Calculated results with some random noise added

monoclinic HfO2 [P2_1/c], Ti–Ba defect pair (Ti_Hf–Ba_Hf) by approximate HSE06 -> transition level above valence band (-2/-3) 3.94 eV